monoclinic CsRuSe$_2$ in C2/c, no. 15 by ML-r2SCAN+rVV10 => valence-band separation E$_{v1}$ − E$_{v2}$ within the VBM spin channel 0.077 eV
SrCaAg2P2 in P-3m1, at 300 K by ML-r²SCAN => lattice thermal conductivity of a polycrystal with 100 nm grains 2.07 W m-1 K-1
orthorhombic Gd$_3$VO$_6$ in Cmc2$_1$, no. 36, calculated at 300 K by ML-r2SCAN+U => percentage contribution of tunneling to thermal conductivity 8.4
NiPdF6 in P-31c by ML-r2SCAN+U shifted to the HSE06 gap => refractive index at 589 nm (E ⊥ c) 1.96